## Ga₀.₀₆₂₅In₀.₉₃₇₅As/Al₀.₁₈₇₅Ga₀.₈₁₂₅As₀.₀₆₂₅Sb₀.₉₃₇₅ heterojunction grown on InAs(001)
ML-HSE06+SOC results
estimated first layer's gap: 0.27 eV

## Al₀.₃₁₂₅In₀.₆₈₇₅As/Al₀.₇₅In₀.₂₅As heterojunction grown on In₀.₈₁₂₅Ga₀.₁₈₇₅P(001)
ML-HSE06+SOC results
estimated first layer's gap: 1.0 eV

## Al₀.₈₁₂₅In₀.₁₈₇₅P/Al₀.₁₈₇₅Ga₀.₈₁₂₅As₀.₅P₀.₃₇₅Sb₀.₁₂₅ heterojunction grown on InAs(110)
ML-HSE06+SOC results
estimated first layer's gap: 0.9 eV

## In₀.₂₅Ga₀.₇₅As₀.₁₈₇₅Sb₀.₈₁₂₅/AlSb₀.₆₈₇₅As₀.₃₁₂₅ heterojunction grown on GaSb(110)
ML-HSE06+SOC results
estimated first layer's gap: 0.32 eV

## In0.125Al0.375Ga0.5N/GaN on GaN(0001)
ML-HSE06+SOC results
estimated first layer's gap: 3.4 eV

## GaSb₀.₅₆₂₅As₀.₄₃₇₅/In₀.₈₁₂₅Al₀.₁₈₇₅As₀.₈₇₅Sb₀.₁₂₅ heterojunction grown on InAs₀.₈₇₅P₀.₁₂₅(001)
ML-HSE06+SOC results
estimated first layer's gap: 0.38 eV

## GaP₀.₇₅As₀.₂₅/In₀.₀₆₂₅Al₀.₇₅Ga₀.₁₈₇₅As₀.₃₁₂₅P₀.₆₈₇₅ heterojunction grown on GaAs(001)
ML-HSE06+SOC results
estimated first layer's gap: 1.6 eV

## GaSb/In₀.₁₈₇₅Al₀.₈₁₂₅As₀.₆₈₇₅Sb₀.₃₁₂₅ heterojunction grown on GaSb(110)
ML-HSE06+SOC results
estimated first layer's gap: 0.6 eV

## Hg0.5625Zn0.1875Cd0.25S0.75Se0.25/In0.4375Al0.5625As on InP(001)
ML-HSE06+SOC results
estimated first layer's gap: 0.9 eV

## Hg₀.₂₅Zn₀.₇₅S₀.₁₂₅Te₀.₈₇₅/Al₀.₆₂₅In₀.₃₇₅Sb heterojunction grown on GaAs(001)
ML-HSE06+SOC results
estimated first layer's gap: 1.0 eV

## GaAs/GaSb₀.₀₆₂₅As₀.₉₃₇₅ heterojunction grown on GaAs(001)
ML-HSE06+SOC results
estimated first layer's gap: 1.3 eV

## In₀.₃₁₂₅Ga₀.₆₈₇₅As₀.₂₅Sb₀.₇₅/InP₀.₉₃₇₅As₀.₀₆₂₅ heterojunction grown on GaAs(001)
ML-HSE06+SOC results
estimated first layer's gap: 0.34 eV

## Al₀.₃₇₅In₀.₆₂₅As/Al₀.₀₆₂₅Ga₀.₉₃₇₅As₀.₈₇₅Sb₀.₁₂₅ heterojunction grown on AlAs₀.₈₇₅P₀.₁₂₅(001)
ML-HSE06+SOC results
estimated first layer's gap: 1.2 eV

## Ga₀.₁₈₇₅Al₀.₈₁₂₅N/In₀.₃₁₂₅Al₀.₃₁₂₅Ga₀.₃₇₅N heterojunction grown on Al₀.₆₂₅Ga₀.₃₇₅N(0001)
ML-HSE06+SOC results
estimated first layer's gap: 5.1 eV

## Ga₀.₈₁₂₅Al₀.₁₈₇₅As/Ga₀.₄₃₇₅In₀.₅₆₂₅P heterojunction grown on In₀.₀₆₂₅Al₀.₉₃₇₅P(001)
ML-HSE06+SOC results
estimated first layer's gap: 1.7 eV

## AlP₀.₅₆₂₅As₀.₄₃₇₅/AlP₀.₃₇₅As₀.₆₂₅ heterojunction grown on GaAs(001)
ML-HSE06+SOC results
estimated first layer's gap: 1.9 eV